## amorphous W61Si28Ti11
ML-r²SCAN results
remark: a learned potential made the glass; the modulus is about 15% above a fully relaxed glass's
elastic modulus: 221 GPa